VIn3 [No. 139] / ML-r²SCAN / resistivity ρ at 300 K: 45 uOhm cm
Ca3Co4Ge4 [I-43m] / ML-r²SCAN / resistivity ρ at 300 K: 87 uOhm cm
La10ScAg8Ir [No. 217] / ML-r²SCAN / resistivity ρ at 300 K: 171 uOhm cm
FePt2 [No. 12] / ML-GGA-PBEsol / resistivity ρ at 300 K: 9 uOhm cm
Ba3Tl12InAu4 [No. 99] / ML-GGA-PBEsol / resistivity ρ at 300 K: 56 uOhm cm
Ti3ScC3 [No. 63] / ML-r²SCAN / resistivity ρ at 300 K: 39 uOhm cm
FePd5 [No. 65] / ML-GGA-PBEsol / resistivity ρ at 300 K: 5 uOhm cm
SrPd2As2 [No. 123] / ML-r²SCAN / resistivity ρ at 300 K: 27 uOhm cm
Rh2HfIr2Ag [P4/mmm] / ML-GGA-PBEsol / resistivity ρ at 300 K: 14 uOhm cm
AlGaCo6 [No. 160] / ML-r²SCAN / resistivity ρ at 300 K: 13 uOhm cm
Ca2Pd6Ta [Fm-3m] / ML-r²SCAN / resistivity ρ at 300 K: 23 uOhm cm
ZnSiAs2 [No. 166] / ML-r²SCAN / resistivity ρ at 300 K: 44 uOhm cm
Hf2Ge [No. 62] / ML-GGA-PBEsol / resistivity ρ at 300 K: 67 uOhm cm
Tb5Au2Sb [No. 12] / ML-r²SCAN / resistivity ρ at 300 K: 147 uOhm cm
CuAl5P [No. 123] / ML-PBEsol+SOC / resistivity ρ at 300 K: 11 uOhm cm
ZrSePt2 [No. 63] / ML-r²SCAN / resistivity ρ at 300 K: 45 uOhm cm
Sr3V4O12 [No. 204] / ML-PBEsol+SOC / resistivity ρ at 300 K: 38 uOhm cm
Sn4As3Se [No. 166] / ML-r²SCAN / resistivity ρ at 300 K: 23 uOhm cm
Ba2AlAu [No. 63] / ML-r²SCAN / resistivity ρ at 300 K: 100 uOhm cm
Y4CuSn8 [No. 25] / ML-PBEsol+SOC / resistivity ρ at 300 K: 29 uOhm cm
Pu21Si8Sn3Ru32 [No. 123] / ML-GGA-PBEsol / resistivity ρ at 300 K: 103 uOhm cm
SrMg16Al13Cu2 [No. 74] / ML-PBEsol+SOC / resistivity ρ at 300 K: 24 uOhm cm
BaSc2NiOsAu3 [No. 129] / ML-r²SCAN / resistivity ρ at 300 K: 26 uOhm cm
Ti4MgN2 [No. 63] / ML-r²SCAN / resistivity ρ at 300 K: 35 uOhm cm